Machine-learning estimates, not calculations

{"formula": "bixbyite Y2O3", "case": "nearest-neighbour pair of B at a site normally held by Y and a single C atom replacing Y", "xc": "estimated HSE06", "remark": "shallow levels aren't counted", "E_C − ε(+4/+3) [eV]": 5.44}
{"formula": "hexagonal La2O3", "case": "Al on La's site next to Na on La's site", "xc": "estimated HSE06", "remark": "shallow levels aren't counted", "E_C − ε(0/-2) [eV]": 4.03}
{"formula": "monoclinic HfO2", "case": "complex of substitutional Li on the Hf sublattice and a Li atom at an interstitial site", "xc": "ML-HSE06", "remark": "shallow levels aren't counted", "transition level below conduction band (+2/+1) [eV]": 5.36}
{"formula": "β-Si3N4", "case": "Fe on Si's site next to Na on Si's site", "xc": "surrogate HSE06", "remark": "shallow levels aren't counted", "0/-1 thermodynamic level below the CBM [eV]": 4.75}
{"formula": "wurtzite AlN", "case": "substitutional Mg on the Al site and one Mn atom in place of a host Al atom side by side", "xc": "estimated HSE06", "remark": "shallow levels aren't counted", "ε(+1/0) measured down from the conduction band edge [eV]": 4.46}
{"formula": "zinc-blende SiGe", "case": "complex of a substitutional Ga impurity at the Si site and vanadium at an interstitial site, an ordered alloy", "xc": "surrogate HSE06", "remark": "shallow levels aren't counted", "(+/0) thermodynamic transition level below the conduction band edge [eV]": 0.5}
{"formula": "4H-SiC", "case": "single F interstitial adjacent to Sn occupying one C site", "xc": "ML-predicted HSE06", "remark": "shallow levels aren't counted", "+1/0 level below the conduction band minimum [eV]": 1.99}
{"formula": "MgO", "sg": "Fm-3m", "case": "In substituting for Mg and the Nb-on-Mg substitution side by side", "xc": "surrogate HSE06", "remark": "shallow levels aren't counted", "transition level below conduction band (+3/+2) [eV]": 3.29}
{"formula": "2H-WSe2", "sg": "P63/mmc", "case": "K at a site normally held by W adjacent to an extra Ni atom between lattice sites", "xc": "ML-predicted HSE06", "remark": "shallow levels aren't counted", "-2/-3 transition level relative to the CBM (downward) [eV]": 0.37}
{"formula": "Hf0.5Zr0.5O2 in hafnia's polar orthorhombic form, with Hf and Zr in alternate (001) planes", "case": "substitutional In on the Zr site in the first coordination shell of Br at a site normally held by O", "xc": "ML-predicted HSE06", "remark": "shallow levels aren't counted", "ε(0/-2) measured down from the conduction band edge [eV]": 0.52}
{"formula": "α-quartz SiO2", "case": "V_Si vacancy beside an Al_Si substitution", "xc": "ML-HSE06", "remark": "shallow levels aren't counted", "charge transition level (+1/0) below the conduction band minimum [eV]": 6.98}
{"formula": "wurtzite GaN", "case": "Ga_i-N_i complex", "xc": "ML-HSE06", "remark": "shallow levels aren't counted", "distance of the +3/+2 level below the conduction band [eV]": 2.86}